Calculated results with some random noise added

4H-SiC [P63mc], Be_Si-Ga_Si complex by approximate HSE06 -> ε(-1/-2) referenced to the valence band edge 0.87 eV